Machine-learning estimates, not calculations

{"formula": "Pnnm CuSe2(001) on R-3m MgCN2(01-12)", "xc": "ML-predicted r2SCAN+rVV10", "remark": "this method failed a lab check: work of separation", "work of separation [J/m²]": 0.41}